Surrogate-model predictions

Crystal  System  Method  Result
polar orthorhombic HfO2  Te_O–V_O pair, q = +2  ML-estimated r2SCAN  diffusion barrier 2.68 eV
4H-SiC  +1 state of O(C) diffusing via V(C)  ML-predicted r2SCAN  long-range migration barrier 4.11 eV